Surrogate-model predictions for materials that may not exist (not simulated directly)

Q: What does ML-HSE06 give for a lithium monovacancy in LiWO2(PO4) (Pna21, No. 33) (remark: further charges may be stable)?
A: The transition level above valence band (+1/0) is 0.7 eV.

Q: What does ML-HSE06 give for magnesium replacing copper in CuGaS2 (I-42d, No. 122) (remark: further charges may be stable)?
A: The transition level above valence band (+1/0) is 2.1 eV.

Q: What does ML-r²SCAN with HSE06 band edges give for chlorine replacing oxygen in delta-SrSiO3 (remark: further charges may be stable)?
A: The transition level above valence band (+1/0) is 4.8 eV.

Q: What does ML-HSE06 give for a calcium antisite on the rubidium site in RbCaAlF6 (P-31c, No. 163) (remark: further charges may be stable)?
A: The transition level above valence band (+1/0) is 8.2 eV.

Task: estimate the ML-HSE06 result for an oxygen monovacancy in CdIn2O4 (Fd-3m, No. 227) (remark: further charges may be stable).
Answer: transition level above valence band (+1/0) 2.3 eV

Task: estimate the ML-DD-RSH-CAM result for tin replacing gallium in Ga3AlN4 (Cm, No. 8) (remark: further charges may be stable).
Answer: transition level above valence band (+1/0) 4.2 eV

Task: estimate the ML-HSE06 result for lithium replacing zinc in ZnAl2GeN4 (I-42m, No. 121) (remark: further charges may be stable).
Answer: transition level above valence band (+1/0) 0.1 eV

Task: estimate the ML-r²SCAN+rVV10 with HSE06 band edges result for oxygen replacing nitrogen in Ba3Sr3Sb2N2 (P63/mmc, No. 194) (remark: further charges may be stable).
Answer: transition level above valence band (+1/0) 1.3 eV

Q: What does ML-HSE06 give for W on Sb's site in BaSbO2Cl (Cmcm) (remark: further charges may be stable)?
A: The transition level above valence band (+1/0) is 2.5 eV.

Task: estimate the ML-r²SCAN with HSE06 band edges result for fluorine replacing selenium in Mg6SeTe5 (C2/m, No. 12) (remark: further charges may be stable).
Answer: transition level above valence band (+1/0) 1.7 eV

Task: estimate the ML-r²SCAN with HSE06 band edges result for vanadium replacing iridium in Nd3IrO7 (Pm, No. 6) (remark: further charges may be stable; 4f levels left out).
Answer: transition level above valence band (+1/0) 0.8 eV

Q: What does ML-r²SCAN with HSE06 band edges give for the hydrogen interstitial in HfO2 (C2/c, No. 15) (remark: further charges may be stable)?
A: The transition level above valence band (+1/0) is 4.3 eV.

Q: What does ML-r²SCAN with HSE06 band edges give for a cadmium interstitial in CdBe2S3 (Cc, No. 9) (remark: further charges may be stable)?
A: The transition level above valence band (+1/0) is 2.7 eV.

Task: estimate the ML-HSE06 result for Cl on O's site in NbO3 (P21/c) (remark: further charges may be stable).
Answer: transition level above valence band (+1/0) 2.9 eV

Task: estimate the ML-HSE06 result for Zr on La's site in La2O2Se (P-3m1) (remark: further charges may be stable).
Answer: transition level above valence band (+1/0) 3.0 eV

Task: estimate the ML-HSE06 result for interstitial Se in CdZnSe2 (Cm) (remark: further charges may be stable).
Answer: transition level above valence band (+1/0) 0.3 eV

Task: estimate the ML-PBE0 result for cobalt replacing aluminum in Al2O3 (R-3c, No. 167) (remark: further charges may be stable).
Answer: transition level above valence band (+1/0) 1.3 eV

Task: estimate the ML-DD-RSH-CAM result for an oxygen monovacancy in RbAgO (I4/mmm, No. 139) (remark: further charges may be stable).
Answer: transition level above valence band (+1/0) 1.8 eV

Q: What does ML-HSE06 give for tin replacing zinc in MgZn2O3 (Imm2, No. 44) (remark: further charges may be stable)?
A: The transition level above valence band (+1/0) is 3.0 eV.

Task: estimate the ML-HSE06 result for a cadmium interstitial in Li2CaCdSb2 (Pmc21, No. 26) (remark: further charges may be stable).
Answer: transition level above valence band (+1/0) 0.5 eV

Task: estimate the ML-HSE06 result for a hafnium antisite on the mercury site in Hg2HfS4 (Fddd, No. 70) (remark: further charges may be stable).
Answer: transition level above valence band (+1/0) 2.1 eV

Task: estimate the ML-HSE06 result for an oxygen interstitial in X1-Sm2SiO5 (remark: further charges may be stable; 4f levels left out).
Answer: transition level above valence band (+1/0) 0.9 eV

Task: estimate the ML-r²SCAN+rVV10 with HSE06 band edges result for phosphorus replacing selenium in RbAgSe4 (P212121, No. 19) (remark: further charges may be stable).
Answer: transition level above valence band (+1/0) 0.4 eV

Q: What does ML-HSE06 give for a hydrogen interstitial in C12H8MnN8 (P21, No. 4) (remark: further charges may be stable)?
A: The transition level above valence band (+1/0) is 1.1 eV.

Q: What does ML-DD-RSH-CAM give for fluorine replacing selenium in Cd3SeS2 (Fdd2, No. 43) (remark: further charges may be stable)?
A: The transition level above valence band (+1/0) is 2.4 eV.

Task: estimate the ML-r²SCAN+rVV10 with HSE06 band edges result for samarium replacing strontium in Sr3AlP3 (Cmce, No. 64) (remark: further charges may be stable; 4f levels left out).
Answer: transition level above valence band (+1/0) 1.8 eV

Q: What does ML-r²SCAN+rVV10 with HSE06 band edges give for a rubidium interstitial in cubic antiperovskite Rb3OBr (remark: further charges may be stable)?
A: The transition level above valence band (+1/0) is 1.8 eV.

Task: estimate the ML-r²SCAN with HSE06 band edges result for the hydrogen interstitial in LiNbO2 (R3m, No. 160) (remark: further charges may be stable).
Answer: transition level above valence band (+1/0) 1.7 eV

Task: estimate the ML-HSE06 result for a zinc antisite on the nitrogen site in ZnCN2 (R-3m, No. 166) (remark: further charges may be stable).
Answer: transition level above valence band (+1/0) 2.3 eV

Q: What does ML-HSE06 give for interstitial O in Mn2Cu3Hg2Mo3O20 (C2/m) (remark: further charges may be stable)?
A: The transition level above valence band (+1/0) is 1.0 eV.

Task: estimate the ML-HSE06 result for praseodymium replacing lead in Pb3GeO5 (P21, No. 4) (remark: further charges may be stable; 4f levels left out).
Answer: transition level above valence band (+1/0) 3.2 eV

Q: What does ML-r²SCAN with HSE06 band edges give for tungsten replacing arsenic in B6As (R-3m, No. 166) (remark: further charges may be stable)?
A: The transition level above valence band (+1/0) is 1.3 eV.